| formula | space group | method | plasma frequency ωp [eV] |
|---|---|---|---|
| Mg5Zn2Sn | I4/mcm | ML-r²SCAN | 5.19 |
| TaNb14Co | P4/mmm | ML-r²SCAN | 5.88 |
| Co2Pt9Cu | P4/mmm | ML-r²SCAN | 5.26 |
| MgCr6Sc | C2/m | ML-r²SCAN | 1.71 |
| Sr4IrBi | C2/c | ML-r²SCAN | 1.68 |
| ZrRh2Au2 | P-3m1 | ML-r²SCAN | 4.46 |
| Cu3VGe2C2 | P3m1 | ML-r²SCAN | 4.91 |
| TaFeGa | Imma | ML-r²SCAN | 2.71 |
| CoCuIn6 | Pmn2_1 | ML-r²SCAN | 4.01 |
| Mn3RhAs4 | P2/m | ML-r²SCAN | 4.45 |
| ZrCoRuGa | F-43m | ML-r²SCAN | 1.54 |
| Ho16TeSe | I4/mmm | ML-r²SCAN | 1.78 |